Surrogate-model predictions

Calculations on a C2/m niobium ditelluride (10-1)/Pm-3m VRh3 (100) stack with ML-estimated r²SCAN+rVV10 yield a work of separation of 2.18 J/m^2.
Calculations on a Pm-3m TiRu (100)/Im-3m iron (110) stack with ML-estimated r²SCAN+rVV10 yield a work of separation of 4.48 J/m^2.
With ML-estimated r²SCAN+rVV10, we obtain for Pm-3m Fe4N(110) on Cmcm YSi(111) a work of separation of 2.84 J/m^2.
With ML-estimated r²SCAN+rVV10, we obtain for Pbcn W2C(010) on Pbcn Mo2C(111) a work of separation of 5.24 J/m^2.
Calculations on a Cmcm zirconium disilicide (021)/Pm-3n V3Sb (100) stack with ML-estimated r²SCAN+rVV10 yield a work of separation of 3.16 J/m^2.
Calculations on a P6_3/mmc ruthenium (10-11)/Pm-3m cesium lead chloride (100) stack with ML-estimated r²SCAN+rVV10 (remark: this method failed a lab check: work of separation) yield a work of separation of 1.09 J/m^2.
With ML-estimated r²SCAN+rVV10, we obtain for a Fm-3m holmium monotelluride (100)/P6_3/mmc holmium (0001) stack a work of separation of 1.44 J/m^2.
Calculations on the rhenium (0001)/C49-type titanium disilicide (001) interface with ML-estimated r²SCAN+rVV10 (remark: this method has passed no lab check, and failed one on pairs that react) yield a work of separation of 4.01 J/m^2.
With ML-estimated r²SCAN+rVV10, we obtain for a Pm-3m VIr3 (100)/I4/mmm Sr4As2O (001) stack (remark: this method failed a lab check: work of separation) a work of separation of 1.85 J/m^2.
Calculations on C2/m NbTe2(10-1) on Cmc21 Si2N2O(100) with ML-estimated r²SCAN+rVV10 (remark: this method failed a lab check: work of separation) yield a work of separation of 0.98 J/m^2.
Calculations on a Pm-3m lead titanate (100)/P4/nmm thorium oxyselenide (001) stack with ML-estimated r²SCAN+rVV10 yield a work of separation of 0.8 J/m^2.
Calculations on a P4/mmm Sr2Nb5O9 (001)/P-4m2 AlInP2 (100) [zincblende (110)] stack with ML-estimated r²SCAN+rVV10 (remark: this method failed a lab check: work of separation) yield a work of separation of 0.96 J/m^2.
With ML-estimated r²SCAN+rVV10, we obtain for Pbca HfO2(010) on Pnma YScO3(110) a work of separation of 3 J/m^2.
With ML-estimated r²SCAN+rVV10, we obtain for I41md NbAs(001) on Cmcm Zr3AlN(001) a work of separation of 3.68 J/m^2.
Calculations on a P6_3mc cadmium sulfide (0001)A/Fm-3m rubidium oxide (111) stack with ML-estimated r²SCAN+rVV10 yield a work of separation of 0.47 J/m^2.
With ML-estimated r²SCAN+rVV10, we obtain for a Fm-3m rhodium (110)/Fdd2 Y3Ge5 (001) stack a work of separation of 4.29 J/m^2.
With ML-estimated r²SCAN+rVV10, we obtain for Pm-3m SrHg(110) on R-3m Ti5Al2C3(0001) a work of separation of 2.14 J/m^2.
Calculations on an I4_1/amd terbium phosphate (110)/Pnma lanthanum borate (011) stack with ML-estimated r²SCAN+rVV10 yield a work of separation of 0.92 J/m^2.
Calculations on Fm-3m Pd(100) on P63/mmc Tc(0001) with ML-estimated r²SCAN+rVV10 yield a work of separation of 4.63 J/m^2.
With ML-estimated r²SCAN+rVV10, we obtain for a Pm-3m Ti3AlC (110)/Fm-3m rubidium oxide (110) stack (remark: this method failed a lab check: work of separation) a work of separation of 1.64 J/m^2.
Calculations on a Pnnm copper diselenide (010)/Pmn2_1 Cu2CdSiS4 (010) stack with ML-estimated r²SCAN+rVV10 (remark: this method failed a lab check: work of separation) yield a work of separation of 0.29 J/m^2.
Calculations on a C2/m Ni3Sn4 (20-1)/P4/nmm AgLaOS (001) stack with ML-estimated r²SCAN+rVV10 (remark: this method failed a lab check: work of separation) yield a work of separation of 1.55 J/m^2.
Calculations on F-43m AlSb(100) on F-43m CuI(100) with ML-estimated r²SCAN+rVV10 yield a work of separation of 0.97 J/m^2.
With ML-estimated r²SCAN+rVV10, we obtain for P63/mmc Pt2Si3(0001) on Pnma ZrPtGe(001) a work of separation of 3.32 J/m^2.
With ML-estimated r²SCAN+rVV10, we obtain for a P-3m1 dititanium oxide (10-10)/P4/mmm TaRu (111) stack a work of separation of 5.01 J/m^2.
With ML-estimated r²SCAN+rVV10, we obtain for a Fm-3m copper (111)/Fm-3m sodium telluride (111) stack (remark: this method failed a lab check: work of separation) a work of separation of 0.65 J/m^2.
Calculations on Re(0001) on MgCO3(10−14) (calcite structure) with ML-estimated r²SCAN+rVV10 (remark: this method failed a lab check: a work of adhesion's change between two substrates) yield a work of separation of 0.68 J/m^2.
Calculations on a Pm-3m MgAu (110)/I-42m V3S (100) stack with ML-estimated r²SCAN+rVV10 yield a work of separation of 2.33 J/m^2.
With ML-estimated r²SCAN+rVV10, we obtain for a Fm-3m palladium (100)/Pm-3m SrHg (111) stack a work of separation of 2.83 J/m^2.
Calculations on a P31c silicon nitride (10-10)/Pbca zinc monoarsenide (010) stack with ML-estimated r²SCAN+rVV10 yield a work of separation of 2.44 J/m^2.
With ML-estimated r²SCAN+rVV10, we obtain for a P4/mbm rubidium tetrafluoroaluminate (100)/P-3m1 BaMg2Bi2 (10-11) stack a work of separation of 0.5 J/m^2.
With ML-estimated r²SCAN+rVV10, we obtain for the cerium (111)/Ta-terminated tantalum diboride (0001) interface (remark: this method has passed no lab check, and failed one on pairs that react) a work of separation of 3.64 J/m^2.